## monoclinic SrCa$_{2}$NiTe$_{5}$Pt in P2/m, No. 10
ML-r2SCAN+rVV10 results
inverse volume compressibility: 40 GPa

## orthorhombic La$_{3}$SiZn in Cmcm, No. 63
ML-r2SCAN results
inverse volume compressibility: 43 GPa

## hexagonal Na$_{2}$AgP in P6$_{3}$/mmc, No. 194
ML-r2SCAN results
inverse volume compressibility: 37 GPa

## orthorhombic ScAl$_{4}$P$_{5}$ in Cmc2$_{1}$, No. 36
ML-r2SCAN+rVV10 results
inverse volume compressibility: 81 GPa

## orthorhombic LiB(OH)$_{4}$ in Pbca, No. 61
ML-r2SCAN results
inverse volume compressibility: 40 GPa

## tetragonal CuIn$_{2}$TiTe$_{4}$ in I-42m, No. 121
ML-r2SCAN+rVV10 results
inverse volume compressibility: 37 GPa

## monoclinic MnPdRhSc in P2/c, No. 13
ML-r2SCAN results
inverse volume compressibility: 144 GPa

## orthorhombic Sc$_{4}$Te$_{3}$O in Cmmm, No. 65
ML-r2SCAN results
inverse volume compressibility: 72 GPa

## tetragonal Sr$_{6}$Mg$_{25}$Ti$_{3}$InRh in P4/mmm, No. 123
ML-r2SCAN results
inverse volume compressibility: 35 GPa

## orthorhombic La$_{2}$Ni$_{3}$Ga in Fmmm, No. 69
ML-r2SCAN results
inverse volume compressibility: 79 GPa

## Sr2SiF8 in C2/m
ML-r2SCAN results
inverse volume compressibility: 61 GPa

## tetragonal Sc$_{5}$Co$_{2}$Rh in I4/mcm, No. 140
ML-r2SCAN results
inverse volume compressibility: 84 GPa

## orthorhombic Pr$_{2}$ZnPo$_{4}$ in Pnma, No. 62
ML-r2SCAN results
inverse volume compressibility: 35 GPa

## Mg5NS4 in I4/m
ML-r2SCAN results
inverse volume compressibility: 82 GPa

## triclinic BaMn$_{13}$O$_{18}$ in P-1, No. 2
ML-r2SCAN+U results
inverse volume compressibility: 140 GPa

## triclinic ZnCu$_{2}$AgGe$_{3}$Te$_{4}$Se$_{3}$ in P1, No. 1
ML-r2SCAN+rVV10 results
inverse volume compressibility: 49 GPa

## cubic TaFe$_{4}$Rh in F-43m, No. 216
ML-r2SCAN results
inverse volume compressibility: 196 GPa

## orthorhombic V$_{12}$NbAl$_{3}$ in Pmmm, No. 47
ML-r2SCAN results
inverse volume compressibility: 153 GPa

## rhombohedral Tl$_{4}$La$_{3}$YS$_{8}$ in R-3m, No. 166
ML-r2SCAN+rVV10 results
inverse volume compressibility: 45 GPa

## ScPt5As in P4/mmm
ML-r2SCAN results
inverse volume compressibility: 208 GPa

## hexagonal Hf$_{4}$AlSbC$_{2}$ in P-6m2, No. 187
ML-r2SCAN results
inverse volume compressibility: 148 GPa

## rhombohedral Ge$_{2}$Ir$_{2}$N in R-3m, No. 166
ML-r2SCAN results
inverse volume compressibility: 203 GPa

## orthorhombic LaPa$_{3}$O$_{9}$ in C222$_{1}$, No. 20
ML-r2SCAN results
inverse volume compressibility: 159 GPa

## cubic Cu$_{13}$CrSi$_{3}$S$_{16}$ in P-43n, No. 218
ML-r2SCAN results
inverse volume compressibility: 86 GPa